According to ML-r2SCAN with HSE06's shift, amorphous Ga32Ge18Sb5Te45 (remark: a learned potential made the glass; this method failed a lab check) has a predicted Tauc gap of 0.72 eV.
According to ML-r2SCAN with HSE06's shift, amorphous (SiO2)0.725(GeO2)0.176(B2O3)0.055(P2O5)0.044 (remark: a learned potential made the glass; this method failed a lab check) has a predicted Tauc gap of 6.29 eV.